Surrogate-model predictions

Q: What does estimated r2SCAN+rVV10 give for the fcc Pb(100)/hexagonal Mg(10-11) interface?
A: The W_sep is 1.1 J m-2.

Q: What does estimated r2SCAN+rVV10 give for the δ-Ni2Si(100)/cubic Ca3BiN(110) interface (remark: this method failed a lab check: work of separation)?
A: The W_sep is 2.1 J m-2.

Task: estimate the estimated r2SCAN+rVV10 result for Fm-3m TiC(100) on Cmc21 WP2(021).
Answer: W_sep 1.6 J m-2

Task: estimate the estimated r2SCAN+rVV10 result for the trigonal Ta2C(01-11)/orthorhombic MoP2(111) interface.
Answer: W_sep 3.4 J m-2

Q: What does estimated r2SCAN+rVV10 give for Ga(010) on Li2CO3(001) (zabuyelite structure) (remark: this method failed a lab check: a work of adhesion's change between two substrates)?
A: The W_sep is 0.3 J m-2.

Q: What does estimated r2SCAN+rVV10 give for the fcc Th(110)/tetragonal SnO(001) interface (remark: this method failed a lab check: work of separation)?
A: The W_sep is 1 J m-2.

Task: estimate the estimated r2SCAN+rVV10 result for I4/mcm Zr2Ni(110) on P63/mmc Er(0001).
Answer: W_sep 3 J m-2

Q: What does estimated r2SCAN+rVV10 give for the tetragonal TiAl(001)/orthorhombic SrZrO3(010) interface (remark: this method failed a lab check: work of separation)?
A: The W_sep is 2.7 J m-2.

Q: What does estimated r2SCAN+rVV10 give for the D0a TaNi3(010)/NiAs-type RhTe(10-10) interface?
A: The W_sep is 3 J m-2.

Q: What does estimated r2SCAN+rVV10 give for the trigonal PtSe2(0001)/rhombohedral Ca2AsI(10-11) interface (remark: this method failed a lab check: work of separation)?
A: The W_sep is 0.4 J m-2.

Task: estimate the estimated r2SCAN+rVV10 result for the cubic TiC(100)/tetragonal Mn2Au(001) interface.
Answer: W_sep 2.7 J m-2

Q: What does estimated r2SCAN+rVV10 give for P42/mnm MoO2(100) on Pnnm Pd2B(101)?
A: The W_sep is 1.7 J m-2.

Q: What does estimated r2SCAN+rVV10 give for a film of Pt(001) on α-MoB-structured WB(110) (remark: this method has passed no lab check, and failed one on pairs that react)?
A: The W_sep is 4.4 J m-2.

Q: What does estimated r2SCAN+rVV10 give for the tetragonal Ca2ZnN2(110)/emplectite BiCuS2(001) interface?
A: The W_sep is 0.8 J m-2.

Q: What does estimated r2SCAN+rVV10 give for a film of Ni(111) on berlinite-structured GaPO4(01−12) (remark: this method failed a lab check: a work of adhesion's change between two substrates)?
A: The W_sep is 1.2 J m-2.

Q: What does estimated r2SCAN+rVV10 give for the orthorhombic ScGe2(021)/hexagonal Sc5Si3(10-10) interface?
A: The W_sep is 2.7 J m-2.